## CaIn6Bi2 (Amm2, no. 38)
ML-r2SCAN+rVV10 results
interband ε2 (3 eV): 11.5

## LaPt4Al4 (P-62m, no. 189)
ML-DFT (r2SCAN) results
interband ε2 (3 eV): 10.0

## CaCu5AuP2 (R3m)
ML-DFT (r2SCAN) results
interband ε2 (3 eV): 11.4

## Mg2RhPtIn4 (Amm2, no. 38)
ML-DFT (r2SCAN) results
interband ε2 (3 eV): 14.7

## Sc4Mn3SnPd6 (I4mm, no. 107)
ML-DFT (r2SCAN) results
interband ε2 (3 eV): 10.9

## BaRu2P2 (Fddd, no. 70)
ML-DFT (r2SCAN) results
interband ε2 (3 eV): 11.8

## Ir5SiAg (P4/mmm, no. 123)
ML-DFT (r2SCAN) results
interband ε2 (3 eV): 14.7

## Sc2P (R-3m, no. 166)
ML-r2SCAN+rVV10 results
interband ε2 (3 eV): 8.3

## Sc3GaCAl (P-3m1, no. 164)
ML-DFT (r2SCAN) results
interband ε2 (3 eV): 11.4

## VRu2Au (P4/mmm, no. 123)
ML-DFT (r2SCAN) results
interband ε2 (3 eV): 25.1

## MnNi2Pt9 (P4/mmm, no. 123)
ML-DFT (r2SCAN) results
interband ε2 (3 eV): 12.8

## La6SiPd12RuPt17 (R3, no. 146)
ML-DFT (r2SCAN) results
interband ε2 (3 eV): 14.5

## La3Ni2 (C2/m, no. 12)
ML-DFT (r2SCAN) results
interband ε2 (3 eV): 13.3

## Mg2Ta2NiPdAu2 (P3)
ML-DFT (r2SCAN) results
interband ε2 (3 eV): 14.3

## ZrNbB (Cmcm)
ML-DFT (r2SCAN) results
interband ε2 (3 eV): 16.3

## Ba5Pd2Bi (I4/mcm, no. 140)
ML-DFT (r2SCAN) results
interband ε2 (3 eV): 8.9

## SmRu4Sn6 (I-42m, no. 121)
ML-DFT (r2SCAN) results
interband ε2 (3 eV): 18.2

## Ti9Ni6Sn2Ru3 (P-4, no. 81)
ML-DFT (r2SCAN) results
interband ε2 (3 eV): 24.6

## NbTiGa (C2/m, no. 12)
ML-DFT (r2SCAN) results
interband ε2 (3 eV): 18.2

## TlRh2O4 (Pnma, no. 62)
ML-DFT (r2SCAN) results
interband ε2 (3 eV): 8.7

## La5Pd2Bi (I4/mcm, no. 140)
ML-DFT (r2SCAN) results
interband ε2 (3 eV): 10.0

## Ni7Pt5 (P2)
ML-DFT (r2SCAN) results
interband ε2 (3 eV): 11.9

## ZnRhAl4 (Pmma, no. 51)
ML-DFT (r2SCAN) results
interband ε2 (3 eV): 21.3

## YbZn2InFe7Ge2 (P4mm, no. 99)
ML-DFT (r2SCAN) results
interband ε2 (3 eV): 12.2